Estimated by a model fitted to DFT

{"formula": "monoclinic HfO2", "sg": "P21/c", "case": "cobalt interstitial beside fluorine on the oxygen site", "xc": "ML-HSE06", "remark": "shallow levels aren't counted", "+3/+2 level relative to the VBM [eV]": 2.48}
{"formula": "4H-SiC", "case": "Al on Si's site next to interstitial N", "xc": "estimated HSE06", "remark": "shallow levels aren't counted", "0/-1 level, VBM-referenced [eV]": 1.71}
{"formula": "alpha-quartz SiO2", "sg": "P3221", "case": "1NN complex of the Li_i defect with As on the Si sublattice", "xc": "ML-HSE06", "remark": "shallow levels aren't counted", "thermodynamic 0/-2 level above the valence band [eV]": 7.29}